Estimated by a model fitted to DFT

ML-estimated HSE06 gives Ag on Ge's site next to interstitial Li in diamond-cubic Ge (Fd-3m) a binding energy of the complex (Fermi level in the middle of the gap, isolated defects minus complex) of 0.66 eV.
ML-HSE06 predicts that Hf on Ga's site next to a vacancy of Ga in zinc-blende GaAs (F-43m) has a binding energy of the complex (neutral pair from neutral constituents, isolated defects minus complex) of 1.64 eV.
estimated HSE06 gives Cd replacing B next to Zn replacing B in cubic BAs a binding energy of the complex ((Cd_B-Zn_B)⁻¹ formed from Cd_B⁰ + Zn_B⁻¹, isolated defects minus complex) of 0.05 eV.
ML-r²SCAN predicts that silicon diffusing interstitially in rhombohedral lithium tantalate (charge state +2) has a migration barrier of 1.72 eV.
ML-predicted HSE06 predicts that Ba on Si's site next to C on O's site in α-quartz SiO2 (P3221) has a binding energy of the complex ((Ba_Si-C_O)⁻² formed from Ba_Si⁻² + C_O⁰, isolated defects minus complex) of 0.62 eV.
ML-estimated r²SCAN predicts that fluorine diffusing interstitially in wurtzite gallium nitride (charge state +1) has a migration barrier of 1.87 eV.
estimated HSE06 gives Nb on Zn's site next to interstitial H in InGaZnO4 (P2/m) (an ordered alloy) a binding energy of the complex ((Nb_Zn-Hᵢ)⁺³ formed from Nb_Zn⁺² + Hᵢ⁺¹, isolated defects minus complex) of -0.49 eV.
ML-HSE06 predicts that a complex of germanium replacing boron and oxygen replacing nitrogen (Ge_B–O_N) in hexagonal boron nitride has a binding energy of the complex ((Ge_B-O_N)⁺¹ formed from Ge_B⁰ + O_N⁺¹, isolated defects minus complex) of 0.96 eV.
ML-estimated HSE06 gives P on O's site next to Te on O's site in rutile GeO2 (P42/mnm) (remark: shallow levels aren't counted) a (+2/+1) thermodynamic transition level above the valence band edge of 1.49 eV.
surrogate HSE06 predicts that a complex of an iron interstitial and a nickel interstitial (Feᵢ–Niᵢ) in rock-salt magnesium oxide (remark: shallow levels aren't counted) has a (+2/+1) thermodynamic transition level above the valence band edge of 3.64 eV.
ML-HSE06 predicts that a complex of tantalum replacing hafnium and tungsten replacing hafnium (Ta_Hf–W_Hf) in hafnium oxide (Pca2₁) has a binding energy of the complex ((Ta_Hf-W_Hf)⁻⁸ formed from Ta_Hf⁻⁴ + W_Hf⁻⁴, isolated defects minus complex) of -1.08 eV.
surrogate HSE06 gives a complex of a carbon monovacancy and a lithium interstitial (V_C–Liᵢ) in 4H-silicon carbide a binding energy of the complex ((V_C-Liᵢ)⁺¹ formed from V_C⁰ + Liᵢ⁺¹, isolated defects minus complex) of 1.48 eV.